Estimates from a network trained on simulations for real and hypothetical materials

Q: What does ML-r2SCAN+rVV10 with HSE06 band edges give for CuAu(101) on LiTaO3(11−20) (lithium niobate structure)?
A: The φBn is 1.50 eV.

Task: estimate the ML-r²SCAN result for the (0001) surface plane of Nb16As5C12 [No. 187].
Answer: work function 5.56 eV

Q: What does ML-r2SCAN+rVV10 give for the HfSiS–ML α-In2Se3 (tetrahedral In down) interface?
A: The rigid work of separation is 0.29 J m⁻².

Q: What does ML-r2SCAN+D3 give for amorphous Ge–Si–S (15 at.% Ge, 23 at.% Si and 62 at.% S) (remark: a learned potential made the glass)?
A: The ΔE_form is -0.48 eV per atom.